Pr2Ta2O7Br2 [C2/m, no. 12], temp. 300 K | ML-r2SCAN | lattice thermal conductivity without isotope scattering: 6.2 W/mK